{"formula": "Sr3La3P17Pt6", "sg": "P-3m1", "xc": "ML-r2SCAN", "CIE 1976 lightness": 69.1}
{"formula": "Ti3W2O12", "sg": "Pbcn", "xc": "ML-r²SCANh, of the electrons alone, at long wavelengths", "RI": 2.06}
{"formula": "MgScCu8Pd4", "sg": "P4/nmm", "xc": "ML-r2SCAN", "stiffness coefficient c33 [GPa]": 181}
{"formula": "trigonal Ni2In3(01-11)/orthorhombic InPO4(001) contact", "xc": "ML-r²SCAN+rVV10 with HSE06 band edges", "remark": "this method failed a lab check", "p-type SBH [eV]": 2.41}
{"formula": "erbium oxysulphide", "sg": "P-3m1", "xc": "ML-r2SCAN", "polaron binding energy for holes [meV]": 137}
{"formula": "TiGeO4", "sg": "I4_1/a", "xc": "ML-GW (G₀W₀@r²SCAN)", "predicted minimum direct band gap with spin-orbit coupling [eV]": 4.77}
{"formula": "Mn8PbN2F12", "sg": "P4_2/mnm", "xc": "ML-r²SCAN+U", "T_MFA [K]": 260}
{"formula": "MgNiF4", "sg": "I4_1md", "xc": "ML-r²SCAN+U", "volume scaling exponent of the magnetic moment": -0.01}
{"formula": "Sr3In2Ge3", "sg": "Cmcm", "xc": "ML-r2SCAN", "optical reflectivity R at 450 nm [%]": 54.3}
{"formula": "NdNiAs", "sg": "P6_3/mmc", "xc": "ML-r2SCAN", "ħω of the lowest plasmon [eV]": 15.1}
{"formula": "ZnGa5", "sg": "Pmma", "xc": "ML-r2SCAN", "optical reflectivity R at 450 nm [%]": 91.0}
{"formula": "Rb5ZrO4(OH)", "sg": "C2/m", "xc": "ML-r²SCAN + spin-orbit coupling", "valence-band spin splitting [meV]": 0.00}
{"formula": "Mg2AuPd2Zn5", "sg": "P4/mbm", "xc": "ML-r2SCAN", "spectral position of the reflectivity minimum [nm]": 467}
{"formula": "tetragonal CdZnTe2(100) [zincblende (110)] deposited on orthorhombic Cd2GeAs4(001)", "xc": "ML-r²SCAN+rVV10", "minimum atom–atom distance between film and substrate [Å]": 2.62}
{"formula": "Fe4Te5Ir6Au5", "sg": "P4/mmm", "xc": "ML-r2SCAN", "mass density [g cm⁻³]": 13.0}
{"formula": "Ti5CrCu4", "sg": "P4/mmm", "xc": "ML-r2SCAN", "imaginary part of the relative permittivity at 633 nm": 16.9}
{"formula": "Co16Al15S", "sg": "Cmmm", "xc": "ML-r2SCAN", "stiffness coefficient c44 [GPa]": 135.9}
{"formula": "Y4V5Si4O22", "sg": "P-1", "xc": "ML-r²SCAN+U", "stiffness coefficient c13 [GPa]": 113}
{"formula": "Pd3Zn2Al2", "sg": "P4/mmm", "xc": "ML-r2SCAN", "remark": "probably metallic, and in good metals electrons carry most of the heat", "lower limit of lattice thermal conductivity [W/(m K)]": 0.93}
{"formula": "Mo2SiS6", "sg": "Aem2", "xc": "ML-r²SCAN+rVV10", "E_coh per atom [eV per atom]": 4.76}
{"formula": "CaMg3CN4", "sg": "I4_1/a", "xc": "ML-r²SCAN shifted to the HSE06 gap", "refractive index along the c axis at 589 nm": 2.15}
{"formula": "ZnGa4Sb4Se", "sg": "R3m", "xc": "ML-r2SCAN", "maximum e_31,f of a clamped film [C/m2]": 0.195}
{"formula": "hafnium diantimonide", "sg": "Pnnm", "xc": "ML-r2SCAN", "E_coh per atom [eV per atom]": 4.28}
{"formula": "Ag2PdCl2F4", "sg": "I4/mmm", "xc": "ML-r2SCAN", "electron effective mass in the ab plane [m0]": 1.16}